- InP/Al₀.₆₂₅Ga₀.₃₇₅As₀.₂₅P₀.₇₅ heterojunction on a (110) Ge substrate: ML-HSE06+SOC (remark: this method failed a lab check) CBO (Al₀.₆₂₅Ga₀.₃₇₅As₀.₂₅P₀.₇₅ relative to InP) 0.26 eV
- monoclinic ordered Cs₁.₅Li₀.₅PaSe₃ (2 0 1) (space group C2/m), from the bulk band edges: ML-HSE06 valence band maximum below the vacuum level 3.53 eV
- a-Sn₀.₄₄Zn₀.₄₄Hf₀.₁₂O₁.₅₆: ML-r2SCAN with HSE06's shift (remark: a learned potential made the glass; this method failed a lab check) predicted optical band gap (Tauc) 2.61 eV
- interface between largely disordered WY and amorphous Al₂O₃: ML-r²SCAN (remark: a learned potential made the glass; this method failed a lab check) effective work function 3.32 eV
- monoclinic Ba₅BiO₆ (1 0 0) (space group C2/m): ML-r²SCAN surface formation energy 0.32 J/m²
- Sc4BN (space group Cmmm), (110) surface: ML-r²SCAN workfunction 3.32 eV
- Cr13Ca2 (space group P-1): ML-r²SCAN predicted band-gap energy 0.00 eV
- PbHfₓTi₁₋ₓO₃ (x = 0.25)/LaₓY₁₋ₓScO₃ (x = 0.5) heterojunction on a (001) BaTiO₃ substrate: an ML model of a dielectric-dependent hybrid+SOC (remark: this method failed a lab check) VBO (PbHf₀.₂₅Ti₀.₇₅O₃ relative to La₀.₅Y₀.₅ScO₃) 1.01 eV
- tetragonal BiTh₂Te₃ (space group P4̄m2): ML-r2SCAN+rVV10 modulus of rigidity 33.0 GPa
- trigonal HfPt₂O₆ (space group P321): ML-r2SCAN+rVV10 bulk modulus B0 242 GPa
- TiOs deposited on H-terminated diamond (001): ML-r2SCAN with HSE06 band edges (remark: this method failed a lab check) Schottky barrier to the conduction band 4.65 eV
- 2L-LiW₂O₂Cl₆: ML-r2SCAN+rVV10 (remark: this method failed a lab check) work of separation W_sep 0.234 J/m²
- a-Si₀.₄₅P₀.₃₇Ti₀.₁₈O₂.₁₉: ML-r2SCAN+rVV10 (remark: a learned potential made the glass) formation energy relative to the pure elements -2.77 eV atom⁻¹
- BaₓSr₁₋ₓTiO₃ (x = 0.5)/LaAlₓGa₁₋ₓO₃ (x = 0.25) heterojunction on a (001) SrTiO₃ substrate: an ML model of a dielectric-dependent hybrid+SOC (remark: this method failed a lab check) CBO (LaAl₀.₂₅Ga₀.₇₅O₃ relative to Ba₀.₅Sr₀.₅TiO₃) 2.18 eV
- ZnₓCd₁₋ₓTe (x = 0.3125)/MgTe heterojunction on a (001) CdTe substrate: ML-HSE06+SOC (remark: this method failed a lab check) VBO (Zn₀.₃₁₂₅Cd₀.₆₈₇₅Te relative to MgTe) 0.74 eV
- amorphous silicon yttrium oxynitride (Y/(Si+Y) = 0.34, N/(N+O) = 0.25): ML-r²SCAN (remark: a learned potential made the glass) energy of formation (E_form) -2.71 eV atom⁻¹